Learned estimates of DFT results.

At the ML-HSE06 hybrid DFT level, Li2FeSiO4 in Pmn21 shows an electronic dielectric constant of 2.89. At the ML-r2SCAN+rVV10 level, SrCaMnS3 in Cmcm shows an effective mass of a hole (m*h) of 4.6 m_e. At the ML-r2SCAN on a learned potential's paths level, rhenium vacancy migration in Li4Re2O9 in P-3c1 (ion charge: 2, path: the easiest) shows an E_mig of 2.14 eV. At the ML-HSE06 hybrid DFT level, scandium-site silicon in pseudobrookite-type Sc2TiO5 (remark: further charges may be stable) shows a charge-state transition level (+1/0) referenced to the VBM of 4.10 eV.